Mn5Ga2Ni2Au3 (space group P4mm) by ML-r2SCAN meta-GGA → plasma frequency 4.38 eV
LaPt2P2 (space group I4/mmm) by ML-r2SCAN meta-GGA → plasma frequency 4.26 eV
Ra4Ag2O (space group I4/mmm) by ML-r2SCAN meta-GGA → plasma frequency 2.29 eV
ZrNiP (space group P-6m2) by ML-r²SCAN+rVV10 → plasma frequency 4.44 eV
Y5CuTe4 (space group I4/m) by ML-r²SCAN+rVV10 → plasma frequency 1.61 eV
MgNi4B (space group P6/mmm) by ML-r2SCAN meta-GGA → plasma frequency 3.82 eV
Y2IrCu (space group P2_1/m) by ML-r2SCAN meta-GGA → plasma frequency 3.66 eV
SrIrZr2As (space group I4mm) by ML-r2SCAN meta-GGA → plasma frequency 3.17 eV
Ca2CdP (space group P4/ncc) by ML-r2SCAN meta-GGA → plasma frequency 3.11 eV
La5Sn3Sb (space group P63/mcm) by ML-r2SCAN meta-GGA → plasma frequency 0.56 eV
Zr3Ti2In3 (space group P6_3/mcm) by ML-r2SCAN meta-GGA → plasma frequency 1.74 eV
Ti4Nb2Al3P3 (space group C2/c) by ML-r2SCAN meta-GGA → plasma frequency 2.59 eV